Machine-learning estimates, not calculations

ML-predicted r²SCAN+rVV10 gives the PdAs2 (100) (Pa-3)/Nb (110) (Im-3m) interface an ideal work of separation of 3.53 J/m^2.
ML-predicted r²SCAN+rVV10 predicts that Pnma Sr3GeO(001) on F-43m InAs(110) has an ideal work of separation of 1.27 J/m^2.
ML-predicted r²SCAN+rVV10 gives the interface between Cu3Au (111) and WSi-ended W5Si3 (110) (W5Si3 structure) (remark: this method has passed no lab check, and failed one on pairs that react) an ideal work of separation of 3.69 J/m^2.
ML-predicted r²SCAN+rVV10 predicts that P63/mmc Zn(10-10) on Fd-3m NdPt2(111) has an ideal work of separation of 2.86 J/m^2.